Estimated by a model fitted to DFT

Within surrogate r2SCAN+rVV10, a film of cubic Ge(111) on monoclinic In2Ge2O7(110) is found to have a work of separation (WoS) of 1.42 J/m^2.
the YAlO3(001)–Na(110) interface was studied in surrogate r2SCAN+rVV10 (remark: this method failed a lab check: a work of adhesion's change between two substrates), where its interfacial cleavage energy equals 0.66 J/m^2.
Within surrogate r2SCAN+rVV10, a film of hexagonal Na3As(0001) on hexagonal CdS(0001)A is found to have a work of separation (WoS) of 0.92 J/m^2.
a film of cubic TiN(100) on tetragonal K2HgO2(001) was studied in surrogate r2SCAN+rVV10 (remark: this method failed a lab check: work of separation), where its work of separation (WoS) equals 0.4 J/m^2.
Within surrogate r2SCAN+rVV10, Im-3m V(110) on C2/m TiO(20-1) is found to have a work of separation (WoS) of 3.17 J/m^2.
Within surrogate r2SCAN+rVV10, a film of trigonal La2O2Se(0001) on orthorhombic SrGd2O4(100) is found to have a work of separation (WoS) of 0.6 J/m^2.
a film of orthorhombic FeB(110) on cubic ScAl3(100) was studied in surrogate r2SCAN+rVV10, where its work of separation (WoS) equals 2.85 J/m^2.
Within surrogate r2SCAN+rVV10, Fm-3m HfN(100) on Pm-3m TbMg(110) is found to have a work of separation (WoS) of 2.02 J/m^2.